| compound | space group | system | method | remark | result |
|---|---|---|---|---|---|
| (10-10)-oriented VSr2O4Br surface | P31m, No. 157 | from the bulk band edges | ML-DFT-HSE06 | - | E_vac − E_VBM 7.21 eV |
| BaP3 | C2/m, No. 12 | germanium substituting for phosphorus | ML-r2SCAN+rVV10 with HSE06 band edges | further charges may be stable | (1+/0) charge transition level above the VBM 0.13 eV |
| (010)-oriented Si2P2S6 surface | P21/c, No. 14 | from the bulk band edges | ML-DFT-HSE06 | - | E_vac − E_VBM 6.74 eV |
| Li2Si2O5 (lithium disilicate) | P1, No. 1 | - | ML-DFT-r2SCAN | - | electron effective mass 0.56 m0 |
| In2CaGeO6 | R3, No. 146 | interstitial calcium diffusion, ion charge: 2, path: the easiest | ML-HSE06 on a learned potential's paths | - | migration barrier 1.05 eV |
| monolayer Bi2Te3 on Td-MoTe2 | - | - | ML-r2SCAN+rVV10 | - | rigid work of separation 0.25 J/m^2 |
| a-Ga0.9Ti0.1O1.13N0.28/monolayer MoS2 | - | - | ML-r2SCAN with hybrid band edges | a learned potential made the glass; this method failed a lab check | conduction band lineup (Ga0.9Ti0.1O1.13N0.28 measured from MoS2) 0.42 eV |
| MgGeN2 (010) [Pna21] on top of HfPdSn (110) [F-43m] | - | - | ML-r2SCAN+rVV10 with HSE06 band edges | - | valence band lineup (MgGeN2 measured from HfPdSn) -2.25 eV |
| SrSb2O6 (10-11) [P-31m] on top of CuAlS2 (110) [I-42d] | - | - | ML-r2SCAN+rVV10 with HSE06 band edges | - | valence band lineup (SrSb2O6 measured from CuAlS2) -3.09 eV |
| Rb2C6O4Br2·2H2O | P21/c, No. 14 | - | ML-DFT-HSE06 | - | high-frequency relative permittivity 2.97 |
| Nb6Sr7O21 | R-3, No. 148 | Nb–Sr antisite pair, charge: 0 | ML-DFT-r2SCAN | - | formation energy of a close antisite pair 3.89 eV |
| H4I3BrO8 | P63/mcm, No. 193 | - | ML-r2SCAN+rVV10 | without LO-TO splitting | highest phonon wavenumber at q = 0 (without LO–TO splitting) 3273 1/cm |